Properties predicted by machine learning for known or invented materials (not simulated directly):

1. Sr0.5Ca0.5SnO3/CaSn0.5Ge0.5O3 on CaTiO3(001): an ML model of a dielectric-dependent hybrid+SOC (remark: this method failed a lab check) CBO (CaSn0.5Ge0.5O3 relative to Sr0.5Ca0.5SnO3) -0.13 eV
2. ZnCoO2 (P3m1), (01-13) surface plane, from the bulk band edges: ML-r²SCAN+U ionization potential (IP) 5.27 eV